Values estimated by a neural network (not calculations).

1. LiYCu2As2 (space group P-3m1): ML-DFT-r2SCAN intrinsic resistivity at 300 K 44.2 μΩ cm
2. Si-Al-Sr-O glass (cation ratio Si:Al:Sr = 78:12:10): ML-DFT-HSE06 (remark: a learned potential made the glass) predicted electronic band gap taking tail states into account 5.68 eV